Estimated by a model fitted to DFT

[ML-predicted r²SCAN] diamond-cubic Ge, migration of the P_Ge–V_Ge pair, charge state +2: migration barrier = 1.48 eV
[estimated r²SCAN] polar orthorhombic HfO2, migration of the As_O–V_O pair, charge state -1: migration barrier = 2.98 eV
[ML-predicted HSE] 4H-SiC, tantalum diffusing interstitially, charge state +3: migration barrier = 2.23 eV
[ML-estimated HSE] hexagonal BN, strontium diffusing interstitially, charge state +2: migration barrier = 0.5 eV